Estimates from a network trained on simulations (not first-principles results)

zinc diarsenide [No. 20], C(As) defect
functional: ML-r²SCAN with HSE06 band edges
remark: further charges may be stable
transition level above valence band (0/-1): 0.06 eV

calcium monoaluminate [No. 4], Mg(Al) defect
functional: ML-HSE06
remark: further charges may be stable
transition level above valence band (0/-1): 1.11 eV

Cu6TaNbSe8 [F-43m], N on Se's site
functional: ML-DD-RSH-CAM
remark: further charges may be stable
transition level above valence band (0/-1): 1.10 eV

BaPd2S3 [P21/m], Na on Ba's site
functional: ML-r²SCAN with HSE06 band edges
remark: further charges may be stable
transition level above valence band (0/-1): 0.10 eV

NH4RbCl2 [No. 62], Cl(i) defect
functional: ML-r²SCAN with HSE06 band edges
remark: further charges may be stable
transition level above valence band (0/-1): 2.46 eV

NaAg2Fe5S9 [No. 4], V(Ag) defect
functional: ML-HSE06
remark: further charges may be stable
transition level above valence band (0/-1): 0.26 eV

Hf2Pd2GaBi [No. 122], Sn(Hf) defect
functional: ML-r²SCAN with HSE06 band edges
remark: further charges may be stable
transition level above valence band (0/-1): 0.57 eV

Ba4ZnS5 [No. 160], Li(Zn) defect
functional: ML-r²SCAN with HSE06 band edges
remark: further charges may be stable
transition level above valence band (0/-1): 0.60 eV

zinc germanium diphosphide [No. 122], B(P) defect
functional: ML-r²SCAN with HSE06 band edges
remark: further charges may be stable
transition level above valence band (0/-1): 0.33 eV

Ca3CdHg2Te4O2 [No. 15], Sb(Te) defect
functional: ML-r²SCAN+rVV10 with HSE06 band edges
remark: further charges may be stable
transition level above valence band (0/-1): 0.39 eV

ZrSnS3 [No. 62], O(S) defect
functional: ML-r²SCAN+rVV10 with HSE06 band edges
remark: further charges may be stable
transition level above valence band (0/-1): 1.75 eV

Sr5Pt2O9 [No. 150], F(O) defect
functional: ML-HSE06
remark: further charges may be stable
transition level above valence band (0/-1): 1.96 eV

Ba3O2(PO4) [No. 8], V(O) defect
functional: ML-HSE06
remark: further charges may be stable
transition level above valence band (0/-1): 2.09 eV

Zn4BeS5 [I-4m2], Li on Be's site
functional: ML-HSE06
remark: further charges may be stable
transition level above valence band (0/-1): 0.18 eV

Mg2Zn3SeS4 [No. 119], Fe(Mg) defect
functional: ML-r²SCAN with HSE06 band edges
remark: further charges may be stable
transition level above valence band (0/-1): 3.34 eV

K2MgHfSe4 [No. 10], Hf(Mg) defect
functional: ML-HSE06
remark: further charges may be stable
transition level above valence band (0/-1): 2.09 eV

SrCa2MgSi2O8 [No. 147], V(Sr) defect
functional: ML-DD-RSH-CAM
remark: further charges may be stable
transition level above valence band (0/-1): 2.23 eV

KSm(SeO4)2 [P-1], Sm vacancy
functional: ML-HSE06
remark: further charges may be stable; 4f levels left out
transition level above valence band (0/-1): 1.75 eV

calcium metatantalate [No. 136], V(Ca) defect
functional: ML-r²SCAN with HSE06 band edges
remark: further charges may be stable
transition level above valence band (0/-1): 0.85 eV

SrAgP [No. 194], V(Sr) defect
functional: ML-r²SCAN with HSE06 band edges
remark: further charges may be stable
transition level above valence band (0/-1): 0.00 eV

silver vanadium trioxide [No. 8], Si(V) defect
functional: ML-r²SCAN with HSE06 band edges
remark: further charges may be stable
transition level above valence band (0/-1): 0.93 eV

GeP [C2/m], O on P's site
functional: ML-DD-RSH-CAM
remark: further charges may be stable
transition level above valence band (0/-1): 0.45 eV

cadmium(II) selenide [No. 186], N(Se) defect
functional: ML-HSE06
remark: further charges may be stable
transition level above valence band (0/-1): 0.19 eV

niobium trisulphide [No. 14], H(i) defect
functional: ML-r²SCAN+rVV10 with HSE06 band edges
remark: further charges may be stable
transition level above valence band (0/-1): 0.68 eV

Ca3Ga3As5 [No. 167], V(Ca) defect
functional: ML-r²SCAN+rVV10 with HSE06 band edges
remark: further charges may be stable
transition level above valence band (0/-1): 0.01 eV

olivine-type magnesium thioaluminate, Li(Mg) defect
functional: ML-r²SCAN with HSE06 band edges
remark: further charges may be stable
transition level above valence band (0/-1): 0.84 eV

cadmium(II) telluride [No. 216], Ag(Cd) defect
functional: ML-r²SCAN+rVV10 with HSE06 band edges
remark: further charges may be stable
transition level above valence band (0/-1): 0.18 eV

SrSi2O5 [No. 2], C(O) defect
functional: ML-HSE06
remark: further charges may be stable
transition level above valence band (0/-1): 3.31 eV

Pb2HfTiO6 [No. 160], H(i) defect
functional: ML-HSE06
remark: further charges may be stable
transition level above valence band (0/-1): 3.55 eV

Y6SO12 [R-3], Mg on Y's site
functional: ML-r²SCAN with HSE06 band edges
remark: further charges may be stable
transition level above valence band (0/-1): 1.45 eV

Li2PdO2 [No. 71], Pd(i) defect
functional: ML-DD-RSH-CAM
remark: further charges may be stable
transition level above valence band (0/-1): 3.53 eV

CaSnN2 [No. 33], Sn(i) defect
functional: ML-r²SCAN with HSE06 band edges
remark: further charges may be stable
transition level above valence band (0/-1): 2.36 eV